{"formula": "Ba3Sn2N4", "sg": "P21/c", "case": "C on N's site", "xc": "ML-r²SCAN+rVV10 with HSE06 band edges", "remark": "further charges may be stable", "(0/-1) charge transition level above the VBM [eV]": 0.84}